ML estimates for real and hypothetical materials.

Ga3Al3O8 (Cm) by ML-DFT-HSE06 -> electronic permittivity 3.42
Li2AlV3S8 (C2/m) by ML-DFT-r2SCAN -> predicted band gap 0.00 eV
ML WSi2N4 supported on Ni (100) by ML-r2SCAN+rVV10 with HSE06 band edges (remark: this method failed a lab check) -> electron barrier 0.42 eV
TaSn2/β-Ga2O3 (001) Schottky junction by ML-r2SCAN with HSE06 band edges (remark: this method failed a lab check) -> electron barrier 0.39 eV
NaSmW2O8 (I-4) by ML-DFT-r2SCAN -> bulk modulus 85 GPa
Ni2HgCd (Fdd2) by ML-r2SCAN, quasi-harmonic to first order -> mean linear thermal expansion at 300 K by r2SCAN 18.0 10⁻⁶/K
BaSe (R3m), substitutional F impurity at the Se site by ML-DFT-HSE06 (remark: further charges may be stable) -> transition level above valence band (+1/0) 2.79 eV
K2SiS4 (P-1) by ML-DFT-r2SCAN -> energy of formation -1.11 eV/atom
Li2O (110) with a Pt (111) overlayer by ML-r2SCAN+rVV10 with HSE06 band edges -> electron barrier 4.21 eV
Li2PbTeO6 (C2) by ML-r2SCAN+rVV10 -> hole mass 4.3 m_e
LaRu2/c-BN (110) Schottky junction by ML-DFT-r2SCAN -> interface energy 2.86 J/m²
ScCr6P4 (P422) by ML-DFT-r2SCAN -> predicted band gap 0.00 eV
Ni3B/InP (100) Schottky junction by ML-DFT-r2SCAN -> interface energy 0.64 J/m²
Y12CrBi3I4Cl12O16 (C2/c) by ML-DFT-HSE06 -> predicted band gap 3.14 eV
(10-12) GdSiO3F surface (P-62c), from the bulk band edges by ML-DFT-r2SCAN -> ionization energy 7.71 eV
Mn3Si2Te2S5 (P-6m2) by ML-r2SCAN+rVV10 -> mean electron mass 0.75 m_e
NdBO3 (Pnma) by ML-r2SCAN+rVV10 -> mean electron mass 1.65 m_e
LaInO3 (010) with a Cu (111) overlayer by ML-r2SCAN+rVV10 (remark: this method failed a lab check) -> work of separation 2.00 J/m²
(11-22) Ir6O3N6 surface (P6_3/m) by ML-r2SCAN+D4 -> surface energy 1.56 J/m2
(110) Cu2WGa surface (Fm-3m) by ML-RPBE -> adsorption energy of CO by RPBE -1.89 eV
Fm-3m MgS(100) on R-3m BaTiF6(10-10) by ML-r2SCAN+rVV10 with HSE06 band edges -> valence offset (film less substrate) 5.14 eV
C12H24N3O12Al (R3) by ML-r2SCAN+rVV10 -> bulk modulus 21.4 GPa
MgRhTiSe4 (Cmc2_1) by ML-DFT-r2SCAN -> bulk modulus 74 GPa
Ag16MgBe7Ge8S32 (I-4) by ML-r2SCAN, quasi-harmonic to first order -> mean linear thermal expansion at 300 K by r2SCAN 7.4 10⁻⁶/K